A fitted model's guesses (not simulated directly)

C$_9$H$_{10}$I$_2$N$_2$O$_3$ (space group P$\bar{1}$, triclinic) | ML-r2SCAN+rVV10 shifted to the HSE06 gap | estimated absorption onset energy minus bandgap 0.081 eV
YZrP$_2$ (space group R$\bar{3}$m, rhombohedral) | ML-r²SCAN | ΔH$_f$ (incl. SOC) -1.68 eV/atom
CoSnO$_3$ (space group R3c, rhombohedral), N$_{\mathrm{O}}$, growth conditions giving the lowest defect formation energy | ML-r2SCAN with HSE06 band edges (remark: further charges may be stable) | ΔE$_f$(q = +2) with the Fermi energy at the VBM 1.48 eV
Na4Li8Sn3Sb (space group Pnma) | ML-r²SCAN | ε$_2$ at 3 eV excluding the intraband (Drude) term 13.5
HfFe$_2$IrRuO$_9$ (space group P1, triclinic) | ML-r²SCAN | saturation magnetization 0.008 T
ordered Hg$_{0.25}$Cd$_{0.75}$Te (space group Pmn2$_1$, orthorhombic) | ML-r²SCAN | ⟨ω$_{ph}$⟩ 94 cm-1
InAg$_4$Sn (space group Cmmm, orthorhombic) | ML-r²SCAN | density of states at the Fermi level with spin-orbit coupling 0.274 per eV per atom
Ga$_2$VZn (space group P4/mmm, tetragonal) | ML-r²SCAN | universal elastic anisotropy index 0.193
SnPbCl$_4$O$_2$ (space group P$\bar{4}$2m, tetragonal) | ML-r2SCAN and r2SCAN+rVV10 | birefringence 0.070
Ca4Hf3Zn2SiO14 (space group P-1) | ML-r²SCAN | infrared intensity sum 20460 km/mol
CrMo$_3$O$_{12}$ (space group F222, orthorhombic) | ML-r²SCAN | density 3.79 g/cm³
CaFe2AlF8 (space group P2/m) | ML-r2SCAN shifted to the HSE06 gap | estimated absorption onset energy minus bandgap 1.216 eV